# A fitted model's guesses for known or invented materials

According to ML-DFT-r2SCAN, Al4 Bi3 In6 Ru2 Sn11 [R-3m] has a cohesive energy of 3.25 eV/atom.
According to ML-DFT-r2SCAN, Fe1 O15 Po4 Sr5 [C2/m] has a cohesive energy of 4.51 eV/atom.
At the ML-DFT-r2SCAN level, Ba1 O6 Pb1 Ti2 [R3m] shows a cohesive energy of 6.07 eV/atom.
According to ML-r2SCAN+rVV10, Br1 O2 Rb1 S1 [Pccm] has a cohesive energy of 3.61 eV/atom.
According to ML-r2SCAN+rVV10, Li2MgSiSe4 [Pmn21] has a cohesive energy of 3.72 eV/atom.
At the ML-DFT-r2SCAN level, Co8GaSb2 [C2/m] shows a cohesive energy of 4.07 eV/atom.
At the ML-r2SCAN+rVV10 level, Cs8BaCe2Lu6U2Se23 [C2] shows a cohesive energy of 4.71 eV/atom.
According to ML-DFT-r2SCAN, Co1 Te2 V6 [P-62m] has a cohesive energy of 4.29 eV/atom.
At the ML-DFT-r2SCAN level, Ca1 Mg1 N2 Ni1 [Pm] shows a cohesive energy of 4.26 eV/atom.
At the ML-DFT-r2SCAN level, Cu2 F1 S1 [R-3m] shows a cohesive energy of 3.63 eV/atom.
According to ML-DFT-r2SCAN, Ca1 Ga2 Ir2 [Fddd] has a cohesive energy of 5.05 eV/atom.
At the ML-r2SCAN+rVV10 level, F1 Ni2 Se1 [P-1] shows a cohesive energy of 4.11 eV/atom.
At the ML-r2SCAN+rVV10 level, Al1 Ca1 Ga1 Te4 [Ama2] shows a cohesive energy of 3.56 eV/atom.
At the ML-DFT-r2SCAN level, Cr1 La1 Pt4 [F-43m] shows a cohesive energy of 5.78 eV/atom.
According to ML-DFT-r2SCAN, Rh2NiSn2P [Fmm2] has a cohesive energy of 4.64 eV/atom.
According to ML-r2SCAN+rVV10, K2 S5 Sb1 V1 [P21/m] has a cohesive energy of 3.80 eV/atom.
According to ML-DFT-r2SCAN, Ga4 Y5 [C2/m] has a cohesive energy of 4.21 eV/atom.
At the ML-r2SCAN+rVV10 level, Cs1 Ru1 Sn1 Te2 [P-6m2] shows a cohesive energy of 3.60 eV/atom.
According to ML-r2SCAN+rVV10, C16H17I3O4 [P4/n] has a cohesive energy of 4.67 eV/atom.
According to ML-DFT-r2SCAN, CsLaO2 [P63mc] has a cohesive energy of 5.36 eV/atom.
According to ML-DFT-r2SCAN, HfTi5C6 [C2/m] has a cohesive energy of 7.30 eV/atom.
According to ML-DFT-r2SCAN, Ba2YB18 [P4/mmm] has a cohesive energy of 6.19 eV/atom.
At the ML-DFT-r2SCAN level, Ga1 Ti1 Zn2 [P4/mmm] shows a cohesive energy of 3.00 eV/atom.
At the ML-DFT-r2SCAN level, As2 Cu1 Na1 Se4 [Fmm2] shows a cohesive energy of 2.91 eV/atom.
According to ML-DFT-r2SCAN, Mn1 Ta1 Zr3 [R-3m] has a cohesive energy of 5.64 eV/atom.
According to ML-r2SCAN+rVV10, C3H3O2Br [Cmc21] has a cohesive energy of 4.61 eV/atom.
According to ML-DFT-r2SCAN, Ba5 F1 O12 V3 [P63/m] has a cohesive energy of 6.05 eV/atom.
According to ML-r2SCAN+rVV10, ZnZrCl6 [R3] has a cohesive energy of 3.78 eV/atom.
At the ML-DFT-r2SCAN level, Cu24 Nb7 Ti1 [C2] shows a cohesive energy of 4.49 eV/atom.
According to ML-DFT-r2SCAN, Al3 Rh2 Ru1 [P4/mmm] has a cohesive energy of 5.74 eV/atom.
At the ML-DFT-r2SCAN level, ZrNiSn2 [P4/nmm] shows a cohesive energy of 4.56 eV/atom.
At the ML-DFT-r2SCAN level, Ag4 Mg2 Sr1 [I4/mmm] shows a cohesive energy of 2.64 eV/atom.